1. F10Sm3Tl (space group Fm-3m): ML-HSE06 electronic dielectric constant 2.54
2. AuBaLaSe3 (space group Cmcm): ML-r2SCAN r2SCAN electronic dielectric constant 7.10
3. Ag2BaO3SeSn (space group P1): ML-r2SCAN and r2SCAN+rVV10 electronic dielectric constant 5.39
4. MgS4Sn2 (space group Pm): ML-HSE06 electronic dielectric constant 7.16
5. B2O7SiSr2 (space group P-421m): ML-r2SCANh electronic dielectric constant 2.91
6. Li4Ni3O16Ti5 (space group Cm): ML-HSE06, on the structure from r2SCAN+U electronic dielectric constant 5.09
7. AsHfKSe (space group R3m): ML-HSE06 electronic dielectric constant 7.93
8. TlAgV2O6 (space group C2/c): ML-HSE06 electronic dielectric constant 4.19
9. Hf2PoO6 (space group Pnma): ML-r2SCANh electronic dielectric constant 5.10
10. Dy2O2Te (space group P-3m1): ML-r2SCAN electronic dielectric constant 6.01
11. GeH2S4Zn (space group Pmn21): ML-r2SCAN r2SCAN electronic dielectric constant 4.83
12. Ca3Co2HfO10Sn (space group I-42m): ML-HSE06 electronic dielectric constant 4.67
13. GaGe2LiSe6 (space group Cc): ML-HSEsol electronic dielectric constant 5.76
14. Sc2Se2Po (space group Immm): ML-r2SCAN electronic dielectric constant 10.8
15. Na3Gd(BH4)6 (space group R-3): ML-HSE06 electronic dielectric constant 2.42
16. Ca3O16W4Zn (space group P21/c): ML-HSE06 electronic dielectric constant 3.68
17. BiCGaO5 (space group P-1): ML-r2SCAN r2SCAN electronic dielectric constant 3.99
18. Bi2K3Se6Y (space group P2/c): ML-r2SCAN r2SCAN electronic dielectric constant 6.98
19. SrBiO2(NO3) (space group P-1): ML-HSE06 electronic dielectric constant 3.23
20. BO9SeSm3 (space group P63): ML-r2SCAN electronic dielectric constant 3.72
21. wurtzite-kesterite CZSiS: ML-r2SCAN electronic dielectric constant 6.70
22. GeS7Tl3W (space group P-43n): ML-r2SCAN and r2SCAN+rVV10 electronic dielectric constant 6.39
23. Mo2O12Ra4Th (space group R-3m): ML-r2SCAN electronic dielectric constant 4.71
24. F2SeZr (space group Pnma): ML-HSE06 electronic dielectric constant 4.81
25. PbSiO3 (space group P-1): ML-r2SCAN electronic dielectric constant 3.75
26. AgAsIn2Te2 (space group I-4m2): ML-r2SCAN r2SCAN electronic dielectric constant 11.8
27. Ba2SnS4 (space group P21/m): ML-r2SCAN r2SCAN electronic dielectric constant 4.74
28. AsBiO6Sr2 (space group Cmc21): ML-HSE06, on the structure from r2SCAN ε∞ (HSE06) 3.30
29. Al6As12Mg3Si7 (space group Pm): ML-HSE06, on the structure from r2SCAN+rVV10 ε∞ (HSE06) 9.4
30. BaSr3Zr2Ti2Se12 (space group P-1): ML-r2SCAN r2SCAN electronic dielectric constant 9.9
31. CsGdCl4 (space group Amm2): ML-HSE06 electronic dielectric constant 2.76
32. Ag7NaS4Se4Zn4 (space group P3m1): ML-r2SCAN electronic dielectric constant 7.48